Surrogate-model predictions

Compound	System	Method	Remark	0/-2 charge-state transition energy above the VBM [eV]
monoclinic HfO2	hydrogen atom at an interstitial site beside a titanium atom occupying a hafnium site	estimated HSE06	shallow levels aren't counted	4.39